Estimated by a model fitted to DFT

## HfO₂ (hafnia) (space group Pca2₁), N_O-N_O
ML-predicted HSE06 results
remark: shallow levels aren't counted
charge-state transition level (4+/3+) referenced to the VBM: 1.53 eV